Predictions of a model fitted to DFT for materials that may not exist (not simulated directly).

At the ML-r2SCAN+rVV10 with HSE06 band edges level, monolayer SnS on Rh(110) (remark: this method failed a lab check) shows a Schottky barrier Φ_n of 0.74 eV.